Learned estimates of DFT results for possibly hypothetical materials (not calculations):

formula; theory; remark; result
In₀.₄₃₇₅Ga₀.₅₆₂₅As₀.₅Sb₀.₅/AlAs grown on In₀.₈₇₅Al₀.₁₂₅As(001); ML-HSE06 + SOC; this method failed a lab check; valence band discontinuity ΔE_v (positive if higher in In₀.₄₃₇₅Ga₀.₅₆₂₅As₀.₅Sb₀.₅) 0.68 eV
In₀.₁₂₅Al₀.₁₂₅Ga₀.₇₅As/Hg₀.₁₂₅Mg₀.₈₇₅S grown on GaAs(110); ML-HSE06 + SOC; this method failed a lab check; valence band discontinuity ΔE_v (positive if higher in In₀.₁₂₅Al₀.₁₂₅Ga₀.₇₅As) 2.13 eV